Machine-learned estimates follow: all values approximate what the named method would give, and none is a calculation or measurement. Some random noise has been added.

According to surrogate HSE06, the neutral binding energy (referenced to the two isolated neutral defects, positive if pairing is favoured) for the nearest-neighbour pair of one C atom in place of a host N atom and an interstitial Pd atom in GaN equals 2.9 eV.
Estimated pair binding energy (energy of the isolated neutral defects minus that of the neutral pair) for the 1NN complex of a vacant W site with Ge substituting for W in bulk 2H-WSe2 (surrogate HSE06): 0.6 eV.
When substitutional Sb on the As site directly beside a single Nb interstitial in In0.5Ga0.5As, with In and Ga in alternate (001) planes (the real alloy is mostly random) is treated with surrogate HSE06, the complex binding energy (sum of the two neutral formation energies minus that of the neutral pair) is 0.18 eV.
The entry for the Fe-on-Zr substitution and one S atom in an interstitial position in adjacent positions in the ZrSiO4 (I41/amd) lattice records the surrogate HSE06 defect-pair binding energy (all species neutral, positive for attraction) as about 4.15 eV.
Here the pair dissociation energy (energy needed to split the neutral pair into isolated neutral defects) for the nearest-neighbour configuration of the As-on-Mo substitution and Mg occupying one Te site in monolayer MoTe2 is given by surrogate HSE06 as about 1.9 eV.
In surrogate HSE06, the complex binding energy (sum of the two neutral formation energies minus that of the neutral pair) associated with the Fe-on-Ga substitution immediately neighbouring the Zn interstitial in In0.5Ga0.5As, with In and Ga in alternate (001) planes (the real alloy is mostly random) is about 0.8 eV.
For the defect-defect binding energy for the first-neighbour pair formed by an empty Al lattice site and Mo on the Al sublattice in wurtzite AlN (remark: all defects neutral), the surrogate HSE06 value is 2.7 eV.
For the association energy (energy released on pairing, with all species neutral) of Ti at an interstitial site next to an interstitial H atom in 4H-SiC, surrogate HSE06 yields 2.2 eV.
What does surrogate HSE06 give for the neutral-state binding energy of the first-neighbour pair formed by As substituting for O and Pd substituting for Ce in CeO2 (Fm-3m)? 3.9 eV.
The surrogate HSE06 prediction for the pair stabilization energy (energy saved by combining two neutral defects into a neutral complex) of the nearest-neighbour pair of the O_i defect and Cu at a site normally held by W in bulk 2H-WS2 is about 0.43 eV.
